Calculated results with some random noise added

hexagonal GaN, Al_Ga-C_N complex by approximate HSE06 => binding energy (positive if they attract) (Al_Ga(0) + C_N(-1) → Al_Ga–C_N(-1)) -0.2 eV
SiGe, ordered as zinc blende (the real alloy is random), P on the Ge sublattice and an empty Ge lattice site on neighbouring sites by approximate HSE06 (remark: P_Ge–v_Ge(0) can rearrange into a lower defect; P_Ge–v_Ge can rearrange into a lower defect; v_Ge(0) can rearrange into a lower defect) => binding energy, neutral complex from neutral partners 0.67 eV
sphalerite-type CdTe, vacancy left by a missing Cd atom in the first coordination shell of substitutional Na on the Cd site by approximate HSE06 => binding energy (positive if they attract) (between neutral defects) 0.79 eV
fluorite CaF2, single O atom replacing F next to a single F interstitial by approximate HSE06 (remark: O_F–F_i(-2) is lower with its parts further apart) => binding energy at E_F = the conduction band's bottom -0.37 eV
tetragonal rutile SnO2, Zn at a site normally held by Sn adjacent to Sb at a site normally held by Sn by approximate HSE06 => pair binding energy (Sb_Sn(+1) + Zn_Sn(0) → Sb_Sn–Zn_Sn(+1)) 0.22 eV
α-quartz SiO2, B on Si's site next to C on O's site by approximate HSE06 => binding energy (positive if they attract) (B_Si(0) + C_O(0) → B_Si–C_O(0)) 4.3 eV
zincite (ZnO), N occupying one O site adjacent to substitutional In on the Zn site by approximate HSE06 => complex binding energy, In_Zn(+1) + N_O(0) → In_Zn–N_O(+1) 0.1 eV
HfZrO4 (Pc), single H interstitial with substitutional Y on the Zr site as its nearest neighbour, an ordered alloy by approximate HSE06 => binding energy (positive if they attract) (Fermi level at the conduction band's bottom) 0.13 eV
HfSiO4 (I41/amd), vacancy left by a missing O atom adjacent to Si substituting for Hf by approximate HSE06 => energy gain upon Si_Hf(-2) + v_O(0) → Si_Hf–v_O(-2) 0.6 eV
germanium, Bi_Ge-N_Ge complex by approximate HSE06 => energy released by the reaction Bi_Ge(+1) + N_Ge(-1) → Bi_Ge–N_Ge(0) 1.73 eV
α-Al2O3, Hf_Al substitution next to substitutional Y on the Al sublattice by approximate HSE06 => binding energy of the pair in charge state 0 0.61 eV
wurtzite AlN (P63mc), boron replacing an aluminum atom paired with magnesium on the aluminum site by approximate HSE06 => binding energy (positive if they attract) (Fermi level at mid-gap) 0.29 eV